Learned estimates of DFT results for known or invented materials (not simulated directly):

Calculations on a cubic BeFe3C(111) slab (space group Pm-3m) with ML-r2SCAN yield an E_surf of 2.27 J m-2.
With ML-r2SCAN, we obtain for a hexagonal WMn7(20-21) slab (space group P-6m2) an E_surf of 1.98 J m-2.